Machine-learning estimates, not calculations

cubic NbN(100) with a cubic YH2(110) overlayer by ML-estimated r2SCAN+rVV10 => separation work 1.87 J m-2
Fm-3m Rh(111) on Fd-3m YIr2(111) by ML-estimated r2SCAN+rVV10 => separation work 4.35 J m-2
trigonal Se(10-10) with an orthorhombic Al4CO4(110) overlayer by ML-estimated r2SCAN+rVV10 => separation work 0.55 J m-2
rhombohedral FeBO3(10-14) with a monoclinic V2O5(001) overlayer by ML-estimated r2SCAN+rVV10 => separation work 0.34 J m-2
trigonal SiTe2(0001) with a hexagonal Pt2B(0001) overlayer by ML-estimated r2SCAN+rVV10 => separation work 1.48 J m-2
I41/a SrZnF4(001) on Pca21 Bi2MoO6(100) by ML-estimated r2SCAN+rVV10 => separation work 0.76 J m-2
SiC(110) [F-43m] with a tetragonal CuGaS2(110) overlayer by ML-estimated r2SCAN+rVV10 => separation work 1.79 J m-2
cubic SrTe(100) with a monoclinic TiO(20-1) overlayer by ML-estimated r2SCAN+rVV10 (remark: this method failed a lab check: work of separation) => separation work 0.66 J m-2
cubic AlSb(110) with a cubic Sc3InN(110) overlayer by ML-estimated r2SCAN+rVV10 (remark: this method failed a lab check: work of separation) => separation work 2.22 J m-2
tetragonal MnF2(110) with a cubic CdTe(110) overlayer by ML-estimated r2SCAN+rVV10 => separation work 0.38 J m-2
D03 LaMg3(100) with a cubic ZrB12(100) overlayer by ML-estimated r2SCAN+rVV10 => separation work 3.29 J m-2
chalcopyrite CuBS2(101) with a cubic BN(100) overlayer by ML-estimated r2SCAN+rVV10 => separation work 1.65 J m-2